These notes report only estimates from a machine-learned model of what the named methods would give, not calculations or measurements. Some random noise has been added.

In ML-predicted r²SCAN, the bulk-to-interface transfer energy (dopant energy at the best interface site minus that in the semiconductor) associated with selenium at a site normally held by Si located at the Si (001)/Nb4N5 boundary (remark: an idealized interface) is -1.9 eV.
ML-predicted r²SCAN predicts the segregation energy per dopant atom for one carbon atom in an interstitial position at the boundary between Si (001) and a film of Ca (remark: an idealized interface) to be -2.7 eV.
We consider the vacancy-dopant cluster BGe2V in diamond cubic Si (Fd-3m), for which the ML-predicted HSE06 full dissociation energy (cost of separating the cluster into a vacancy and individual dopants, all neutral) is 1.5 eV.
Note that the ML-predicted r²SCAN segregation energy (energy change on moving the dopant from inside the semiconductor to its most stable interface site) for silicon at a site normally held by Ge at the boundary between Ge (111) and a film of W (remark: an idealized interface) is -0.2 eV.
The work of separation for Pb (111) on Zr-terminated Zr2SnC (0001) with 7.3e14 atoms/cm² of carbon where the two meet (remark: this method has passed no lab check, and failed one on pairs that react), according to ML-predicted r2SCAN+rVV10, is about 1.5 J/m².
For the pair binding energy (positive = bound) for neutral defects of interstitial Co next to interstitial W in zinc-blende SiGe (F-43m, an ordered alloy), ML-predicted HSE06 yields 0.9 eV.
With exchange and correlation described by ML-predicted HSE06, the pairing energy for neutral defects (energy released on pairing) for a nearest-neighbor Naᵢ–Sᵢ pair in cubic MgO (No. 225) is about 4.55 eV.
In the case of the Re_Zn–Ta_Zn complex in zincblende ZnS, the binding energy of the complex (neutral defects, positive = bound) from ML-predicted HSE06 is 2.4 eV.
ML-predicted HSE06 total complex binding energy (summed formation energies of the neutral constituents minus that of the neutral cluster) for the dopant-decorated vacancy Sn3SbV in diamond cubic Si (#227): 4.1 eV.
Result for the Mn_i defect located at the Ge (110)/TiSi boundary (remark: an idealized interface), ML-predicted r²SCAN level, minimum segregation energy (interface minus semiconductor interior, at the most favourable site): -3.30 eV.
In ML-predicted r²SCAN, the segregation energy (final minus initial energy as the dopant leaves the semiconductor interior for the best interface site) associated with magnesium on a host lattice site in the interfacial region of VGe2 (CrSi2 type)/SiGe (001) (remark: an idealized interface) is about -2.0 eV.
The ML-predicted r²SCAN number for the interface segregation energy (lowest-energy interface site minus semiconductor bulk site) of the ScSi/Si (111) interface with one ruthenium atom in an interstitial position (remark: an idealized interface) is -1.9 eV.
The value we adopt for the ML-predicted HSE06 pair stabilization energy (energy saved by combining two neutral defects into a neutral complex) of a defect pair in MoTe2 monolayer with the C_Mo substitutional defect next to a single arsenic atom replacing Mo is 0.85 eV.
Estimated pairing energy (neutral defects, energy released on pairing) for the carbon-palladium pair (C_As–Pd_i) in cubic boron arsenide (#216) (ML-predicted HSE06): 2.6 eV.
